Estimates for ideal, clean interfaces

[ML-estimated r2SCAN+rVV10] tetragonal Nb5Te4(110) on a monoclinic Bi2O3(010) substrate (remark: this method failed a lab check: work of separation): ideal work of separation = 0.5 J m⁻²